Estimated by a model fitted to DFT

When a TaP(001)/tetragonal BaTiO3(110) stack is calculated with ML-estimated r2SCAN+rVV10 (remark: this method failed a lab check: work of separation), the W_sep is 2.47 J/m2.
We ran ML-estimated r2SCAN+rVV10 on a PrB6(111)/Sb(0001) stack and found that its W_sep is 0.53 J/m2.
When a RuS2(100)/WS2(0001) stack is calculated with ML-estimated r2SCAN+rVV10, the W_sep is 0.38 J/m2.
We ran ML-estimated r2SCAN+rVV10 on Au(111) on a Fe2P-type Pd2Si(0001) substrate (remark: this method has passed no lab check, and failed one on pairs that react) and found that its W_sep is 2.34 J/m2.
When a NbIr(110)/Ir2Si(001) stack is calculated with ML-estimated r2SCAN+rVV10, the W_sep is 5.09 J/m2.
When a hexagonal La(0001)/Ta2Ni(211) stack is calculated with ML-estimated r2SCAN+rVV10, the W_sep is 3.04 J/m2.
When a Cs(110)/YPt2(110) stack is calculated with ML-estimated r2SCAN+rVV10, the W_sep is 0.82 J/m2.
We ran ML-estimated r2SCAN+rVV10 on Pm-3m LaZn(110) on P-4m2 HgCdTe2(112) [zincblende (110)] (remark: this method failed a lab check: work of separation) and found that its W_sep is 1.56 J/m2.